ML estimates for possibly hypothetical materials (not simulated directly).

| Formula | Functional | Remark | E-modulus [GPa] |
|---|---|---|---|
| amorphous Te50Se44Ge6 | ML-r2SCAN+rVV10 | a learned potential made the glass | 16.7 |
| amorphous Ga2O3–ZnO–SiO2 (32.5 mol% Ga2O3, 41.1 mol% ZnO, 26.5 mol% SiO2) | ML-r2SCAN+rVV10 | a learned potential made the glass | 91 |
| amorphous Al0.66Si0.19Ca0.15O0.45N0.71 | ML-r2SCAN+rVV10 | a learned potential made the glass | 174 |
| amorphous SiO2–ZnO–GeO2–In2O3 (68.4 mol% SiO2, 22.4 mol% ZnO, 7.1 mol% GeO2, 2 mol% In2O3) | ML-r2SCAN+rVV10 | a learned potential made the glass | 63 |
| amorphous Si38Ta31Sn20La11 oxide | ML-r2SCAN+rVV10 | a learned potential made the glass | 79 |
| amorphous Se58Te18Sb12S12 | ML-r2SCAN+rVV10 | a learned potential made the glass | 15.8 |
| amorphous Zn73Mo18Ta9 oxide | ML-r2SCAN+rVV10 | a learned potential made the glass | 77 |
| amorphous Hf0.55Al0.28Ba0.17O0.69N0.67 | ML-r2SCAN+rVV10 | a learned potential made the glass | 117 |
| amorphous Fe54B27Ga19 | ML-r2SCAN meta-GGA | a learned potential made the glass; the modulus is about 15% above a fully relaxed glass's | 160 |
| amorphous Fe77W23 oxide | ML-r2SCAN+rVV10 | a learned potential made the glass | 68 |
| amorphous W51Ta44Ti5 | ML-r2SCAN meta-GGA | a learned potential made the glass; the modulus is about 15% above a fully relaxed glass's | 176 |
| amorphous MgO-SiO2-Al2O3-Nb2O5 (molar ratio 85.7:8.5:4.2:1.6) | ML-r2SCAN+rVV10 | a learned potential made the glass | 125 |
| amorphous C9H10N40Si41 (2.467 g/cm3) | ML-r2SCAN+rVV10 | a learned potential made the glass | 183 |
| amorphous Ga2O3–SiO2 (37.9 mol% Ga2O3, 62.1 mol% SiO2) | ML-r2SCAN+rVV10 | a learned potential made the glass | 74 |
| amorphous Te67S27Sb6 | ML-r2SCAN+rVV10 | a learned potential made the glass | 18.5 |
| amorphous Al25Si15Se60 | ML-r2SCAN+rVV10 | a learned potential made the glass | 29.2 |